Surrogate-model predictions

hexagonal Zr5Ge3(10-10)/cubic SrTiO3(110) junction by estimated r2SCAN+rVV10 (remark: this method failed a lab check: work of separation) => interfacial work of separation 2.6 J m-2
tetragonal TiAl3(112)/orthorhombic CsPbBr3(010) junction by estimated r2SCAN+rVV10 (remark: this method failed a lab check: work of separation) => interfacial work of separation 0.8 J m-2